ML-RPBE predicts that GaSrSi₂(1 5 0) surface [Cmcm] has a RPBE ΔE_ads(*N) of -0.3 eV.

ML-RPBE gives RhLiS₄(1 0 0) surface [P2₁/c] a RPBE adsorption energy of OOH of 4.2 eV.

an ML model of the study of adsorption in HSE06 (starting from r²SCAN's structures) gives Al₂Mg₂O₅(0 0 1) surface [Cmcm] an E_ads(F) from HSE06 of 0.7 eV.

an ML model of the study of adsorption in HSE06 (starting from r²SCAN's structures) predicts that Pd₃Cu₆Zn₃Nd₄O₁₉(1 1 1) surface [Cmce] has an E_ads(N) from HSE06 of 1.6 eV.

ML-DFT-r2SCAN gives the (001) surface of Nd2NiAs [Cmcm] an OOH adsorption energy (r2SCAN) of 1.5 eV.

an ML model of the study of adsorption in HSE06+D4 (starting from r²SCAN's structures) predicts that the (100) surface of Zr12PC4N [Pmmn] has an energy of adsorption of HCOO from the D4-corrected HSE06 hybrid functional of -3.9 eV.

ML-DFT-r2SCAN gives Bi₄TbSr(1 0 2) surface [Pmmm] a r²SCAN ΔE_ads(H) of 0.2 eV.

an ML model of the study of adsorption in HSE06 (starting from r²SCAN+rVV10's structures) predicts that AlInSe₃(0 0 1) surface [C2/m] has an E_ads(S) from HSE06 of 1.2 eV.

ML-DFT-r2SCAN predicts that the (100) surface of Cu2Sn4GeSeS6 [Pc] has a r²SCAN ΔE_ads(H) of 0.7 eV.

ML-RPBE gives the (001) surface of Ac7Pt5Tl [Cmcm] a RPBE ΔE_ads(*H) of -0.5 eV.

ML-RPBE predicts that Ag₂Cr₂V(1 3 0) surface [Cmcm] has a RPBE ΔE_ads(*H) of -0.4 eV.

an ML model of the study of adsorption in HSE06+D4 (starting from r²SCAN+rVV10's structures) predicts that Ga₃V(1 0 2) surface [I4/mmm] has a HSE06-D4 E_ad of O of -0.8 eV.

ML-RPBE predicts that VZnS₂(1 1 0) surface [I-42d] has a RPBE ΔE_ads(*N) of 0.3 eV.

an ML model of the study of adsorption in HSE06 (starting from r²SCAN's structures) gives PuInN₂(02-21) surface [R-3m] an E_ads(O) from HSE06 of 0.2 eV.

ML-DFT-r2SCAN gives TaCu₂AgSe₄(1 0 1) surface [P-42m] a r²SCAN ΔE_ads(H) of 0.6 eV.

an ML model of the study of adsorption in HSE06+D4 (starting from r²SCAN's structures) predicts that the (001) surface of LiPoO2Br [P21/m] has a HSE06-D4 E_ad of F of 1.9 eV.

ML-RPBE predicts that MnTa₇Ge₁₆(1 0 1) surface [I4₁/a] has a RPBE ΔE_ads(*N) of -0.4 eV.

an ML model of the study of adsorption in HSE06 (starting from r²SCAN's structures) gives Au₅PdZr₆(1 1 1) surface [C2/m] an E_ads(O) from HSE06 of -2.6 eV.

ML-DFT-r2SCAN predicts that a (1 0 0) slab of testibiopalladite (PdSbTe) has a CO adsorption energy (r2SCAN) of -0.4 eV.

ML-RPBE predicts that InMn₃V₂(11-20) surface [P-3m1] has a RPBE adsorption energy of CH₃ of 0.3 eV.

ML-RPBE predicts that Sc₂GeSe₄(1 0 0) surface [Fd-3m] has a RPBE ΔE_ads(*H) of 0.6 eV.

ML-RPBE predicts that Ga₅Rh₆Hf(0 1 0) surface [Cmmm] has a RPBE ΔE_ads(*Cl) of -0.8 eV.

ML-RPBE gives Hf₆C₃O₂(0 0 1) surface [C2/m] a RPBE ΔE_ads(*O) of -3.2 eV.

ML-RPBE gives Zn₂Nb(0 0 1) surface [Immm] a RPBE ΔE_ads(*H) of -0.3 eV.

ML-DFT-r2SCAN predicts that the (31-1) surface of Ti5ReGe12 [P2/m] has an OH adsorption energy (r2SCAN) of -1.2 eV.

an ML model of the study of adsorption in HSE06+D4 (starting from r²SCAN's structures) gives Pd₄Ge(1 2 1) surface [I4/m] an energy of adsorption of COOH from the D4-corrected HSE06 hybrid functional of -1.1 eV.

ML-RPBE predicts that Zr₃C₂N(1 1 2) surface [Immm] has a RPBE ΔE_ads(*H) of -0.2 eV.

ML-DFT-r2SCAN gives the (110) surface of Sc2RhAl [P4/mmm] a r²SCAN ΔE_ads(Cl) of -2.7 eV.

ML-RPBE predicts that Ni₄MnTi₂Sb₄(1 1 0) surface [I-4] has a RPBE ΔE_ads(*N) of -0.6 eV.

an ML model of the study of adsorption in HSE06 (starting from r²SCAN's structures) predicts that the (112) surface of CaSnO3 [Cmcm] has an E_ads(H) from HSE06 of -0.4 eV.

ML-RPBE gives the (101) surface of Gd2GeO5 [Pnnm] a RPBE ΔE_ads(*H) of 0.8 eV.

an ML model of the study of adsorption in HSE06+D4 (starting from r²SCAN's structures) gives Mg₄Sb₂O(0 0 1) surface [I4/mmm] an energy of adsorption of CO from the D4-corrected HSE06 hybrid functional of -0.5 eV.